N7 P14 Sc18 Ti6 (space group P2₁/m, monoclinic) | ML-r2SCAN | bulk modulus K: 135 GPa
Zr4Ti6Te5Se15 (space group Pm) | ML-r2SCAN+rVV10 | bulk modulus K: 33 GPa